Estimated by a model fitted to DFT

1. 4H-silicon carbide [P63mc], P_Si-Vac_C complex: ML-predicted DFT-HSE06 association energy (positive = bound) for (P_Si–Vac_C)⁻¹ from P_Si⁺¹ + Vac_C⁻² 2.44 eV
2. hexagonal boron nitride, Ba_B-Ga_B complex: estimated DFT-HSE06 (remark: shallow levels aren't counted) acceptor ionization energy (0/-1) 2.67 eV
3. monoclinic HfO2 [P21/c], Cd on Hf's site next to interstitial Cu: ML-predicted DFT-HSE06 association energy (positive = bound) for (Cd_Hf–Cu_i)⁻³ from Cd_Hf⁻² + Cu_i⁻¹ 0.17 eV
4. zincblende aluminum arsenide [F-43m], N_As-P_Al complex: ML-estimated DFT-HSE06 association energy (positive = bound) for (N_As–P_Al)⁺² from N_As⁰ + P_Al⁺² -0.21 eV
5. lithium tantalate [R3c], diffusion of interstitial cadmium, rhombohedral, q=0: ML-DFT-HSE06 migration barrier 1 eV
6. hexagonal La2O3 [P-3m1], Cl on O's site next to interstitial Mn: surrogate DFT-HSE06 (remark: shallow levels aren't counted) charge-state transition level (+1/0) referenced to the VBM 4.17 eV
7. ZnSe [F-43m], S migration by the vacancy mechanism, zinc-blende, on Se's site, paired with a vacancy of Se, charge 0: ML-DFT-r2SCAN migration barrier 2.18 eV
8. beta-gallium(III) oxide [C2/m], B_Ga-N_O complex: ML-predicted DFT-HSE06 association energy (positive = bound) for (B_Ga–N_O)⁻¹ from B_Ga⁰ + N_O⁻¹ 0.02 eV
9. zinc-blende SiGe [F-43m], Ag on Si's site next to interstitial H, an ordered alloy: surrogate DFT-HSE06 association energy (positive = bound) for Fermi energy at the valence band edge 0.57 eV
10. 2H-tungsten disulfide, Mo_W-Si_W complex: ML-predicted DFT-HSE06 association energy (positive = bound) for (Mo_W–Si_W)⁻² from Mo_W⁰ + Si_W⁻² -0.18 eV
11. HZO [Pc], diffusion of interstitial iron, ordered ferroelectric, q=+2: ML-predicted DFT-r2SCAN migration barrier 2.42 eV
12. diamond cubic silicon [Fd-3m], Bi_Si-Mn_i complex: ML-DFT-HSE06 (remark: shallow levels aren't counted) charge-state transition level (+2/+1) referenced to the VBM 0.63 eV